## trigonal BaAlIO$_{6}$ (P312)
ML-r²SCAN results
electronic dielectric constant: 3.10

## monoclinic Mg$_{2}$HfGe$_{2}$Se$_{8}$ (001) surface (P2$_{1}$)
ML-r2SCAN+rVV10 results
IP: 6.23 eV